These calculated values have been blurred a little, so none is exact.

Estimated energy at the Al site in bulk Al0.5Ga0.5As relative to the main interface site for germanium sitting on aluminum or gallium sites where the Al0.5Ga0.5As layer meets the underlying GaAs(001) (impurity sheet density 1.56×10¹⁴ cm⁻²) (approximate DFT (r2SCAN)): about 0.12 eV.
Method: approximate DFT (r2SCAN); property: relative energy (Ge site in the 2nd atomic layer of Si0.75Ge0.25 vs. main interface site); structure: Al in place of Ge or Si at the interface of Si0.75Ge0.25 on Si(110) (1.19×10¹⁴ per cm²) (remark: the alloy is an ordered stand-in); value: about 0.0 eV.
Result for germanium sitting on gallium or indium sites where the In0.25Ga0.75As layer meets the underlying GaAs(001) (impurity sheet density 1.56×10¹⁴ cm⁻²), approximate DFT (r2SCAN) level, relative energy (Ga site in the 2nd atomic layer of In0.25Ga0.75As vs. main interface site): about -0.01 eV.
In approximate hybrid DFT (HSE06), the energy at the Ga site in bulk GaAs relative to the main interface site associated with iron sitting on aluminum or gallium sites where the Al0.5Ga0.5As layer meets the underlying GaAs(001) (impurity sheet density 1.56×10¹⁴ cm⁻²) is about -0.03 eV.
Our approximate DFT (r2SCAN) estimate of the energy at the Al site in bulk Al0.25Ga0.75N relative to the main interface site for boron sitting on aluminum or gallium sites where the Al0.25Ga0.75N layer meets the underlying GaN(0001) (impurity sheet density 2.85×10¹⁴ cm⁻²) is -0.1 eV.
Here the energy on the substitutional site in the interior of Ge relative to the main interface site for Bi in place of Ge or Si at the interface of Si0.5Ge0.5 on Ge(001) (1.55×10¹⁴ per cm²) (remark: the alloy is an ordered stand-in) is given by approximate DFT (r2SCAN) as 0.1 eV.
